Estimates for ideal, clean interfaces

I4/mcm W2B(101) on P63/mmc Nb2GaC(0001) by surrogate r2SCAN+rVV10 → work of separation 5.6 J/m^2
CaMg2As2(10-11) [P-3m1] covered by TiSi2(010) [Fddd] by surrogate r2SCAN+rVV10 (remark: this method failed a lab check: work of separation) → work of separation 1.13 J/m^2
YScO3(100) [Pnma] covered by Ir2Si(001) [Pnma] by surrogate r2SCAN+rVV10 (remark: this method failed a lab check: work of separation) → work of separation 1.99 J/m^2
Cu2CdGeSe4(001) [I-42m] covered by LiCl(100) [Fm-3m] by surrogate r2SCAN+rVV10 → work of separation 0.24 J/m^2